Machine-learning estimates, not calculations

The O interstitial paired with the Sc_Zn substitutional defect at nearest-neighbour distance in zinc-blende ZnS (F-43m) was studied in ML-HSE06 (remark: shallow levels aren't counted), where its +1/-1 thermodynamic level (from VBM) equals 1.44 eV.
A complex of substitutional P on the C site and the Sb-on-C substitution at nearest-neighbour separation in 4H-SiC was studied in ML-HSE06, where its binding energy in the neutral charge state equals -0.32 eV.
Within estimated HSE06, substitutional Ti on the Hf site next to one Cu atom in an interstitial position in monoclinic HfO2 is found to have a binding energy (positive if they attract) (Ti_Hf(0) + Cu_i(+2) → Ti_Hf–Cu_i(+2)) of 0.39 eV.
A complex of substitutional Be on the B sublattice and Mg substituting for B in cubic BAs (F-43m) was studied in estimated HSE06 (remark: shallow levels aren't counted), where its (-1/-2) level measured from the valence band maximum equals 0.5 eV.
A complex of a Br_N substitution and zinc substituting for aluminum in wurtzite AlN (P63mc) was studied in ML-HSE06 (remark: shallow levels aren't counted), where its thermodynamic +1/-1 level above the valence band equals 4.85 eV.
Be on C's site next to interstitial Cu in diamond (C) was studied in estimated HSE06 (remark: shallow levels aren't counted), where its 0/-1 ionization level above the VBM equals 1.53 eV.
The 1NN complex of the O_P substitutional defect with Ca on the Ga sublattice in zinc-blende GaP was studied in ML-HSE06 (remark: shallow levels aren't counted), where its ε(-1/-2) measured down from the conduction band edge equals 0.35 eV.
Within ML-estimated HSE06, a Mn_i interstitial beside interstitial Mn in silicon is found to have a binding energy (positive if they attract) (Fermi level at mid-gap) of 0.77 eV.